- NbTlO$_2$Cl$_2$ in Fd$\bar{3}$m, #227: ML-HSE06 hybrid DFT electronic polarizability 16 Å³ per formula unit
- orthorhombic YF$_3$ (101) on orthorhombic AlInN$_2$ (010) [wurtzite (10-10)]: ML-r2SCAN+rVV10 minimum atom–atom distance between film and substrate 2.2 Å
- Ca$_4$N$_2$Se in Cmcm, #63: ML-r2SCAN meta-GGA binding energy of the hole polaron 124 meV
- HgZn$_7$H$_8$Br$_7$ClF$_{16}$ in P2$_1$/m, #11: ML-r2SCAN with spin–orbit coupling valence-band spin-splitting strength α$_v$ 0.000 eV Å
- Sn$_2$Pd$_3$Y in P6/mmm, #191: ML-r2SCAN meta-GGA imaginary part of the interband dielectric function at 1.5 eV 15
- AlPt$_2$V$_2$Sb in I$\bar{4}$2d, #122, at a temperature of 300 K: ML-r2SCAN meta-GGA heat-capacity-weighted mean anharmonic linewidth relative to frequency (%) 0.5
- ZrZn$_2$O$_4$ in C2/m, #12: ML-r2SCAN shifted to the HSE06 gap direct-transition absorption onset at α = 10 × 10⁴ cm⁻¹ 5.5 eV
- Sc$_2$SrSiO$_6$ in P4/nmm, #129, at a temperature of 300 K: ML-r2SCAN meta-GGA heat-capacity-weighted mean anharmonic linewidth relative to frequency (%) 2.7
- Dy$_4$SrBaO$_8$ in Pmc2$_1$, #26: ML-r2SCAN and HSE06 double refraction 0.03
- Nb2Cr4C3 in P4/mmm: ML-r2SCAN meta-GGA bandgap calculated with spin–orbit coupling (SOC) 0.0 eV
- Na$_3$BiB$_2$O$_6$ in P$\bar{3}$m1, #164: ML-r2SCAN meta-GGA effective hole mass parallel to the ab plane 2.1 m_e
- C$_8$H$_{16}$N$_6$S$_2$ in C2/c, #15: ML-r2SCAN meta-GGA θ$_{Debye}$ 310 K